Surrogate-model predictions

## Pm-3m VRh3(100) on Fd-3m PrMg2(100)
ML-r2SCAN+rVV10 results
W_sep: 3.71 J/m²

## Ni (001)/NiSi (011)
ML-r2SCAN+rVV10 results
remark: this method has passed no lab check, and failed one on pairs that react
W_sep: 4.07 J/m²

## ZrTe2 (0001) (P-3m1)/BeS (111)B (F-43m) interface
ML-r2SCAN+rVV10 results
remark: this method failed a lab check: work of separation
W_sep: 0.41 J/m²

## Mg (0001)/Al-terminated AlB2 (0001)
ML-r2SCAN+rVV10 results
remark: this method has passed no lab check, and failed one on pairs that react
W_sep: 1.45 J/m²

## Al (100) (Fm-3m)/Ru (10-10) (P6_3/mmc) interface
ML-r2SCAN+rVV10 results
W_sep: 4.74 J/m²

## Pd4Se (001) (P-42_1c)/LaTe (100) (Fm-3m) interface
ML-r2SCAN+rVV10 results
W_sep: 2.63 J/m²

## ScTaO4 (010) (P2/c)/CuInSe2 (101) (I-42d) interface
ML-r2SCAN+rVV10 results
W_sep: 0.59 J/m²

## Na (110)/Cu2O (111)
ML-r2SCAN+rVV10 results
remark: this method failed a lab check: a work of adhesion's change between two substrates
W_sep: 1.25 J/m²